This document contains no calculations or measurements, only machine-learned estimates of what each named method would give. Some random noise has been added.

Within surrogate r2SCAN, the work of separation for an interface holding 5.8e14 atoms/cm² of F between AgMg(110) and W2B(101) (CuAl2 structure) (remark: not checked against measurements) comes to 1.1 J/m2.
Using surrogate r2SCAN, we find that the bulk-to-interface segregation energy for Mo on Ge(001) with a single C interstitial at the interface (remark: an idealized interface) is about -1.38 eV.
This section concerns an interface between Pb and SiGe(110) containing Zn at an interstitial site (remark: an idealized interface), whose interface segregation energy (lowest-energy interface site minus semiconductor bulk site) in surrogate r2SCAN is -2.6 eV.
In the surrogate HSE06 description of a complex of interstitial Zn and N substituting for Ge at nearest-neighbour separation in SiGe (F-43m), the binding energy (cost of moving the two defects far apart, all species neutral) is about 2.75 eV.
Result for the first-neighbour pair formed by the C-on-O substitution and Br on the O sublattice in wurtzite ZnO (remark: all defects neutral), surrogate HSE06 level, defect-pair binding energy: 1.35 eV.
The pair dissociation energy (energy needed to split the neutral pair into isolated neutral defects) obtained with surrogate HSE06 for a single Al atom replacing Ge paired with the Fe-on-Ge substitution at nearest-neighbour distance in germanium is about -0.41 eV.
